Surrogate-model predictions

Ibam Ti6Ge5(010) on Pm-3m TbMg(100)
functional: ML-estimated r2SCAN+rVV10
work per unit area to separate the interface into two free surfaces: 2.7 J/m²

NiSi(001) on a SrBiO3(010) substrate
functional: ML-estimated r2SCAN+rVV10
remark: this method failed a lab check: work of separation
work per unit area to separate the interface into two free surfaces: 3.2 J/m²

P-6m2 MoC(11-20) on Fd-3m SrPd2(100)
functional: ML-estimated r2SCAN+rVV10
work per unit area to separate the interface into two free surfaces: 2.7 J/m²

Fe3Si(100) on an AgCl(100) substrate
functional: ML-estimated r2SCAN+rVV10
remark: this method failed a lab check: work of separation
work per unit area to separate the interface into two free surfaces: 1.5 J/m²

P21/c Ca3WO6(10-1) on Pm-3m TlBr(110)
functional: ML-estimated r2SCAN+rVV10
work per unit area to separate the interface into two free surfaces: 1 J/m²

Nb5Si3(100) on a MgCN2(01-12) substrate
functional: ML-estimated r2SCAN+rVV10
remark: this method failed a lab check: work of separation
work per unit area to separate the interface into two free surfaces: 1.2 J/m²

Rh(110) on a SrO(100) substrate
functional: ML-estimated r2SCAN+rVV10
remark: this method failed a lab check: work of separation
work per unit area to separate the interface into two free surfaces: 1.4 J/m²

GeS(001) on a GaGeTe(0001) substrate
functional: ML-estimated r2SCAN+rVV10
work per unit area to separate the interface into two free surfaces: 0.2 J/m²

PrB6(111) on a Pt2B(0001) substrate
functional: ML-estimated r2SCAN+rVV10
work per unit area to separate the interface into two free surfaces: 2.9 J/m²

ZrRu(110) on a TaN(10-10) [P-6m2] substrate
functional: ML-estimated r2SCAN+rVV10
work per unit area to separate the interface into two free surfaces: 3.2 J/m²

TlAlF4(001) on a KI(110) substrate
functional: ML-estimated r2SCAN+rVV10
work per unit area to separate the interface into two free surfaces: 0.2 J/m²

I4/mmm WSi2(001) on Immm K2PtS2(001)
functional: ML-estimated r2SCAN+rVV10
remark: this method failed a lab check: work of separation
work per unit area to separate the interface into two free surfaces: 0.4 J/m²

Ce(111) on MoB(112) (α-MoB structure)
functional: ML-estimated r2SCAN+rVV10
remark: this method has passed no lab check, and failed one on pairs that react
reversible work per unit area to separate the interface into two free surfaces: 3.4 J/m²

Pm-3m TmAu(100) on C2/m Nb6C5(11-1)
functional: ML-estimated r2SCAN+rVV10
work per unit area to separate the interface into two free surfaces: 3.4 J/m²

YRh2(111) on a Ho(10-10) substrate
functional: ML-estimated r2SCAN+rVV10
work per unit area to separate the interface into two free surfaces: 3.6 J/m²

cubic C(100) on a Lu2O3(100) substrate
functional: ML-estimated r2SCAN+rVV10
work per unit area to separate the interface into two free surfaces: 1.6 J/m²

Pnma Co2Si(001) on Pm-3m PdCu3(100)
functional: ML-estimated r2SCAN+rVV10
work per unit area to separate the interface into two free surfaces: 3.5 J/m²

NiAl(110)–Y2SiO5(−111) (X2 oxyorthosilicate type) interface
functional: ML-estimated r2SCAN+rVV10
remark: this method failed a lab check: a work of adhesion's change between two substrates
reversible work per unit area to separate the interface into two free surfaces: 1.3 J/m²

P63/mmc Cr2AlC(0001) on F-43m BN(110)
functional: ML-estimated r2SCAN+rVV10
remark: this method failed a lab check: work of separation
work per unit area to separate the interface into two free surfaces: 3.5 J/m²

K3Bi(0001) on a SrSe(100) substrate
functional: ML-estimated r2SCAN+rVV10
work per unit area to separate the interface into two free surfaces: 0.3 J/m²

SrGa4(103) on a CuAl(001) substrate
functional: ML-estimated r2SCAN+rVV10
work per unit area to separate the interface into two free surfaces: 2.1 J/m²

I4/mmm Sr4As2O(001) on Pm-3m Ca3BiN(100)
functional: ML-estimated r2SCAN+rVV10
work per unit area to separate the interface into two free surfaces: 1 J/m²

CdCN2(11-20) on a Cs2HgO2(110) substrate
functional: ML-estimated r2SCAN+rVV10
work per unit area to separate the interface into two free surfaces: 0.7 J/m²

I4/mmm In(101) on I4/mmm TaNi2(112)
functional: ML-estimated r2SCAN+rVV10
work per unit area to separate the interface into two free surfaces: 2.9 J/m²